Estimates, from a fitted model

Columns: ML-estimated band gap [eV]; ML-estimated coefficient of linear thermal expansion [10⁻⁶/K]; ML-estimated enthalpy of formation [eV/at.]
KSnPSe4: 1.95, 24, -0.56
MgY2Te4: 1.72, 10, -1.5
Rb3Na5Sb2P6O24: 4.81, 20, -2.4
BaOS0.2Se0.8Zn: 3.04, 15, -2.1
P2PbS6: 2.44, 16, -0.36
KRu(SeO4)2: 2.23, 21, -1.1
KTa3(SiO6)2: 4.33, 4.2, -3.0
MgCu2Sn0.94Ge0.06S4: 1.68, 9, -0.74
Ca3Si0.6Ge0.4O: 0.82, 15, -1.7
Ag3PS3Te: 1.95, 11, -0.23
YTiAlO6: 3.56, 8, -3.4
Co1.83V0.17O3: 1.21, 10, -1.4
MgAg2Sn0.92Ge0.08Se4: 1.55, 5.0, -0.55
F0.3H1.7: 11.92, 40, -0.32
Li2Ga2GeSe6: 2.61, 11, -0.8
Ba7In6Al2O19: 3.23, 10, -2.6
AsSCl: 2.69, 29, -0.46
hexagonal Zn0.79Cd0.21S (P6_3mc): 3.23, 6.6, -1.0
CuH12Br3O6 (P2/c): 2.87, 23, -0.9
BaTiS0.5Se2.5: 0.24, 21, -1.7
V2Sn4S6O21: 2.98, 18, -1.6
Cl0.25Br0.75: 2.17, 49, -0.11
LaZnO3: 3.47, 13, -2.7
NaGe5AlO12: 5.00, 6.3, -2.2
Rb4Sr3Yb6Te14: 1.59, 20, -1.6
Ag4PbI6: 2.23, 27, -0.37
SnPb6N4Cl6: 2.09, 17, -0.53
CsIn(SiSe3)2: 2.39, 16, -0.8
BaH4O6N2: 4.06, 28, -1.0
Bi0.98Na0.02FeO3: 2.23, 9, -1.5
Mg0.75Cd0.25Zn2As2: 0.95, 17, -0.40
CsCdCO3F: 4.98, 17, -1.9